A fitted model's guesses for real and hypothetical materials (not calculations).

[ML-r2SCAN] tetragonal BaCaZnO₄ (I-42d, #122): r2SCAN gap without the coupling = 1.97 eV
[ML-r2SCAN+rVV10] β-WP₂(010)/cubic ZnAl₂O₄(110) interface: shortest distance across = 1.61 Å
[ML-r2SCAN+SOC] orthorhombic Nb(Se₂)(P₂Se₆) (F222, #22): valence spin splitting = 5.30 meV
[ML-r2SCAN] Y2Hf2O5S2 (I4/mmm): electron polaron binding = 119 meV
[ML-r2SCAN+rVV10] trigonal Ca₃Ga₂BiSb₄ (P3m1, #156): lowest plasma frequency = 0.95 eV
[ML-r2SCAN+rVV10] orthorhombic V₃B₄(001)/tetragonal ZrO₂(001) interface: interface dipole = -0.28 eV
[ML-r2SCAN] rhombohedral Ho₆Zr₁₀BiO₁₈ (R-3m, #166) (remark: 4f moments left out): net moment = 0.000 μB/atom
[ML-r2SCAN] FeZn4Rh4 (I4/mmm): spin polarisation of current = 37 %
[ML-r2SCAN] BaCu4Ge2 (Cmmm): highest plasma frequency = 5.94 eV
[ML-r2SCAN] RaAl2Ge2O8 (Amm2): bulk over shear modulus = 2.11
[ML-r2SCAN] Mn3Ge2 (P4/mbm): vibrational free energy (100 K) = 29.6 meV/atom
[ML-r2SCAN+rVV10 and r2SCAN] tetragonal LaNaTe₂ (P-42₁m, #113): total infrared intensity = 854 km/mol